Task: estimate the ML-HSE06 result for a (20-1)-oriented surface of monoclinic TiCrNaS4 (space group Cm) (from the bulk band edges).
Answer: CBM depth below vacuum 4.44 eV

Q: What does ML-r2SCAN give for hexagonal GaZr4C2S (space group P-6m2)?
A: The ρλ along the most favorable axis is 21.8 ×10⁻¹⁶ Ω m².

Task: estimate the ML-r2SCAN with HSE06 band edges result for Tb on Zn's site in MgHgZn2S4 (space group I-42m) (in the growth that favours it most) (remark: further charges may be stable).
Answer: formation energy in the +1 charge state with the Fermi level at the valence band maximum -0.32 eV

Q: What does ML-r2SCAN+rVV10 give for tetragonal AcLiOI2 (space group P4/nmm)?
A: The Young's modulus is 40.8 GPa.

Task: estimate the ML-r2SCAN result for tetragonal Ni5CaSr4 (space group P4/mmm).
Answer: energy of the lowest plasmon mode 8.4 eV

Task: estimate the ML-HSE06 result for a (01-12)-oriented surface of rhombohedral IrSr4O6 (space group R-3c) (from the bulk band edges).
Answer: CBM depth below vacuum 1.77 eV

Q: What does ML-r2SCAN give for Sc3CoSn3 (space group C2/m)?
A: The unscreened Drude plasma energy is 1.90 eV.

Q: What does ML-r2SCAN give for hexagonal Sn2Ga3IrSc3 (space group P-62m)?
A: The ε″ (interband, 1 eV) is 13.6.

Task: estimate the ML-r2SCAN+rVV10 result for the (101) surface of Ag2GeTe3 (space group Cc) (from the bulk band edges).
Answer: CBM depth below vacuum 4.95 eV

Q: What does ML-r2SCAN+rVV10 give for orthorhombic NiSbP (space group Pmn2_1)?
A: The magnitude of the spin polarization at the Fermi level is 4.4 %.

Q: What does ML-r2SCAN give for rhombohedral CuIrNiSr (space group R3m)?
A: The ε″ (interband, 1.25 eV) is 20.9.

Task: estimate the ML-r2SCAN result for monoclinic NbYSi2 (space group C2/m).
Answer: net spin moment 0.000 Bohr magnetons per atom

Task: estimate the ML-HSE06 + SOC result for the GaAs0.75P0.25–AlP0.9375Sb0.0625 heterointerface, (110) orientation, at the in-plane lattice constant of GaAs.
Answer: estimated Eg(GaAs0.75P0.25) 1.45 eV

Task: estimate the ML-r2SCAN+U result for tetragonal AuSr7GdLa23O48 (space group P4_2/m).
Answer: magnetisation μ0M 0.048 T

Q: What does ML-r2SCAN+rVV10 give for AgHSeO4 (space group Pc)?
A: The net spin moment is 0.000 Bohr magnetons per atom.

Task: estimate the ML-r2SCAN with HSE06 band edges result for Co on Zn's site in ZnV2O6 (space group C2/m) (in the growth that favours it most) (remark: further charges may be stable).
Answer: formation energy in the -1 charge state with the Fermi level at the valence band maximum 3.36 eV